A fitted model's guesses for materials that may not exist (not first-principles results):

With ML-DFT-r2SCAN, we obtain for 4H-SiC(0001) covered by TiSb₂ an interfacial energy per unit area (γ_int) of 1.71 J/m². With ML-DFT-r2SCAN, we obtain for AlP(110) covered by La₃In an interfacial energy per unit area (γ_int) of -1.21 J/m². Calculations on ZnO(0001) covered by NbMnGe with ML-DFT-r2SCAN yield an interfacial energy per unit area (γ_int) of 0.20 J/m². With ML-DFT-r2SCAN, we obtain for β-Ga₂O₃(001) covered by RhIn an interfacial energy per unit area (γ_int) of 1.37 J/m². Calculations on AlN(101̄0) covered by Ba with ML-DFT-r2SCAN yield an interfacial energy per unit area (γ_int) of 1.61 J/m². With ML-DFT-r2SCAN, we obtain for CdSe(0001) covered by Ni₂In₃ an interfacial energy per unit area (γ_int) of 0.52 J/m². Calculations on GaP(110) covered by Y₂C with ML-DFT-r2SCAN yield an interfacial energy per unit area (γ_int) of -1.37 J/m². With ML-DFT-r2SCAN, we obtain for GaN(0001) covered by Nb₃Os an interfacial energy per unit area (γ_int) of 1.02 J/m². Calculations on CdTe(110) covered by ZrNi₂Si₂ with ML-DFT-r2SCAN yield an interfacial energy per unit area (γ_int) of 1.16 J/m². With ML-DFT-r2SCAN, we obtain for GaAs(100) covered by La₃Sn₇ an interfacial energy per unit area (γ_int) of -0.07 J/m². With ML-DFT-r2SCAN, we obtain for AlGaSb₂(110) covered by TaIr₃ an interfacial energy per unit area (γ_int) of 0.96 J/m². Calculations on GdB2 on c-BN(110) with ML-DFT-r2SCAN yield an interfacial energy per unit area (γ_int) of 3.42 J/m².